amorphous 56.1SnO$_2$-26.5HfO$_2$-5.8Ga$_2$O$_3$-11.6SiO$_2$ (mol%) / ML-r2SCAN+rVV10 (remark: a learned potential made the glass) / density (d) 6.70 g/cc
amorphous 55.1HfO$_2$-19.8Al$_2$O$_3$-25.1TiO$_2$ (mol%) / ML-r2SCAN+rVV10 (remark: a learned potential made the glass) / density (d) 6.64 g/cc
amorphous 66SnO$_2$-34MgO (mol%) / ML-r2SCAN+rVV10 (remark: a learned potential made the glass) / density (d) 5.74 g/cc
amorphous 77.3SiO$_2$-12.3La$_2$O$_3$-10.4Al$_2$O$_3$ (mol%) / ML-r2SCAN+rVV10 (remark: a learned potential made the glass) / density (d) 3.33 g/cc
amorphous Ta81W8Ti8Bi3 oxide / ML-r2SCAN+rVV10 (remark: a learned potential made the glass) / density (d) 7.13 g/cc
a-Ge$_{58}$Te$_{24}$Se$_{18}$ / ML-r2SCAN+rVV10 (remark: a learned potential made the glass) / density (d) 5.23 g/cc
a-B$_{0.56}$Al$_{0.44}$O$_{1.286}$N$_{0.143}$ / ML-r2SCAN+rVV10 (remark: a learned potential made the glass) / density (d) 2.45 g/cc
amorphous Nb77Al23 / ML-r2SCAN (remark: a learned potential made the glass) / density (d) 7.20 g/cc
a-Si$_{44}$Te$_{20}$Se$_{36}$ / ML-r2SCAN+rVV10 (remark: a learned potential made the glass) / density (d) 3.56 g/cc
a-Ge$_{14}$Sb$_{10}$P$_{52}$Se$_{24}$ / ML-r2SCAN+rVV10 (remark: a learned potential made the glass) / density (d) 3.84 g/cc
amorphous 77Lu$_2$O$_3$-23SrO (mol%) / ML-r2SCAN+rVV10 (remark: a learned potential made the glass) / density (d) 8.58 g/cc
amorphous 45In$_2$O$_3$-35Ga$_2$O$_3$-20K$_2$O (mol%) / ML-r2SCAN+rVV10 (remark: a learned potential made the glass) / density (d) 5.50 g/cc